Surrogate-model predictions

thallium tin oxide (Tl$_{2}$SnO$_{3}$) (space group #12) by ML-r2SCAN+rVV10 => shear modulus μ 22.9 GPa
Co$_{2}$Ag$_{5}$Rh$_{3}$ intermetallic (space group #99) by ML-r²SCAN => shear modulus μ 51 GPa
magnesium vanadium molybdenum oxide (Mg$_{2}$V$_{4}$MoO$_{15}$) (space group #2) by ML-r2SCAN+U+rVV10 => shear modulus μ 36.3 GPa
barium chromium nickel arsenide (BaCr$_{5}$Ni$_{19}$As$_{4}$) (space group #127) by ML-r²SCAN => shear modulus μ 65 GPa
Ba$_{2}$Ag$_{5}$Al$_{5}$ intermetallic (space group #47) by ML-r²SCAN => shear modulus μ 35.8 GPa
Sc$_{4}$Ni$_{3}$Ir intermetallic (space group #25) by ML-r²SCAN => shear modulus μ 33.5 GPa
strontium indium aluminum sulfide (SrInAlS$_{4}$) (space group #70) by ML-r²SCAN => shear modulus μ 21.0 GPa
Na$_{2}$Hf$_{2}$Ir$_{5}$Al$_{5}$ intermetallic (space group #129) by ML-r²SCAN => shear modulus μ 39.1 GPa